{"compound": "Cmcm InPO4 (011)/Fd-3m Si (110)", "method": "ML-r²SCAN+rVV10 with HSE06 band edges", "conduction offset (film less substrate) [eV]": 0.46}
{"compound": "GeHF4", "space_group": "P-3c1", "method": "ML-r²SCAN+rVV10 shifted to the HSE06 gap", "refractive index at 589 nm (along c)": 1.48}